| formula | space group | case | method | remark | result |
|---|---|---|---|---|---|
| interface of β-AlGaO$_3$ with β-Al$_x$In$_{1-x}$GaO$_3$ (x = 0.75), pseudomorphic on β-In$_{0.5}$Ga$_{1.5}$O$_3$(010) | - | - | an ML model of a dielectric-dependent hybrid+SOC | this method failed a lab check | electron barrier from the first layer into the second -0.45 eV |
| MgEr/GaSb (001) interface | - | - | ML-DFT-r2SCAN | - | interface energy -1.19 J/m² |
| SnZrS$_3$ | Pnma | N-for-S substitution (NS) | ML-DFT-HSE06 | further charges may be stable | transition level above valence band (0/-1) 0.04 eV |
| TcCoCl$_6$ | R3m | - | ML-r2SCAN+U+rVV10 | - | electron effective mass 10.9 m_e |
| La6YMg2 | P41 | - | ML-DFT-r2SCAN | - | plasma frequency 1.97 eV |
| interface of β-Al$_{0.25}$In$_{0.25}$Ga$_{1.5}$O$_3$ with β-(Al$_x$Ga$_{1-x}$)$_2$O$_3$ (x = 0.625), pseudomorphic on β-Al$_{0.5}$Ga$_{1.5}$O$_3$($\bar{2}$01) | - | - | an ML model of a dielectric-dependent hybrid+SOC | this method failed a lab check | electron barrier from the first layer into the second 0.97 eV |
| interface of AlAs$_{1-x}$P$_x$ (x = 0.1875) with AlAs$_{1-x}$P$_x$ (x = 0.3125), pseudomorphic on InP(001) | - | - | ML-HSE06+SOC | this method failed a lab check | electron barrier from the first layer into the second -0.05 eV |
| amorphous SiO$_2$–HfO$_2$ dielectric stack incorporating a layer of La–Zr–O with cation fractions of 75% La and 25% Zr | - | - | ML-DFT-r2SCAN | a learned potential made the glass; this method failed a lab check; the HfO2 is largely crystalline | threshold shift -0.522 V |
| Mo2OsIrN | Pmma | Os migration by the vacancy mechanism, path: the easiest | ML-r2SCAN on a learned potential's paths | - | migration barrier 3.05 eV |
| orthorhombic SrV$_2$O$_6$ (100)/orthorhombic YGe (001) junction | - | - | ML-r2SCAN+rVV10 | this method failed a lab check | work of separation 1.61 J/m² |
| AlNaTe$_2$ | Pna2$_1$ | Al-on-Te antisite defect (AlTe) | ML-DFT-HSE06 | further charges may be stable | transition level above valence band (+1/0) 1.34 eV |
| amorphous Al17Se83 | - | - | ML-r2SCAN+rVV10 | a learned potential made the glass | Young's modulus 16.3 GPa |
| β-AlGaO3/β-Al0.5In0.5GaO3 on β-Ga2O3(−201) | - | - | an ML model of a dielectric-dependent hybrid+SOC | this method failed a lab check | hole barrier from the first layer into the second -0.58 eV |
| (21$\bar{3}$0) Ni$_2$SrSi surface | P6/mmm | - | ML-DFT-r2SCAN | - | work function 3.30 eV |
| Ti$_2$Pa$_3$YSi$_6$B | Cmcm | - | ML-DFT-r2SCAN | - | formation energy -0.74 eV/atom |
| Sr3N2 | R-3c | - | ML-DFT-r2SCAN | - | hole mass 2.25 m_e |
| Gd$_2$YCs$_3$Te$_6$ | C2/m | - | ML-r2SCAN+rVV10 | - | hole mass 0.60 m_e |
| (102) ZrSc$_8$Nb$_2$As$_2$Au$_2$ surface | P4/nmm | - | ML-DFT-r2SCAN | - | work function 3.47 eV |
| TiRhPdAu | Pmmm | - | ML-DFT-r2SCAN | - | estimated band gap 0.00 eV |
| Pnma TiB(101) on Fm-3m CdF2(110), fit 2 | - | - | ML-r2SCAN+rVV10 with HSE06 band edges | this method failed a lab check | electron barrier -0.04 eV |
| Tl3ZnGa3Fe4Co13 | R-3m | neutral Fe vacancy, Fe-rich | ML-DFT-r2SCAN | - | formation energy 1.28 eV |
| (0001) Pt$_{16}$MgCa$_2$ surface | R3m | - | ML-DFT-r2SCAN | - | surface energy 1.45 J/m2 |
| (031) Ni$_4$CsAs$_2$ surface | Pbam | - | ML-RPBE | - | adsorption energy of OH by RPBE -0.37 eV |
| U$_3$Fr$_2$S$_8$ | C2/m | - | ML-r2SCAN+rVV10 | - | formation energy -1.60 eV/atom |